{"formula": "Pnma IrGe(011) on Cmcm NaAlF4(010)", "xc": "ML-r2SCAN+rVV10 with HSE06 band edges", "remark": "this method failed a lab check", "n-type SBH [eV]": 3.69}
{"formula": "Fm-3m AcH2(110) on Fm-3m NaCl(100)", "xc": "ML-r2SCAN+rVV10 with HSE06 band edges", "remark": "this method failed a lab check", "n-type SBH [eV]": 0.90}